Machine-learning estimates, not calculations

With ML-estimated r2SCAN+rVV10, we obtain for Zr3Al3C5(0001) (P63/mmc)/palladium tetrafluoride (110) (Fdd2) (remark: this method failed a lab check: work of separation) a work of interfacial separation of 7.01 J m-2.
With ML-estimated r2SCAN+rVV10, we obtain for a calcium(111)/sodium fluoride (001) stack (remark: this method failed a lab check: a work of adhesion's change between two substrates) a work of separation (WoS) of 0.36 J m-2.
Calculations on zirconium(10-11) (P63/mmc)/lanthanum scandate (100) (Pnma) with ML-estimated r2SCAN+rVV10 (remark: this method failed a lab check: work of separation) yield a work of interfacial separation of 2.14 J m-2.
Calculations on LaRu2(111) (Fd-3m)/magnesium pyrovanadate (001) (P-1) with ML-estimated r2SCAN+rVV10 (remark: this method failed a lab check: work of separation) yield a work of interfacial separation of 1.64 J m-2.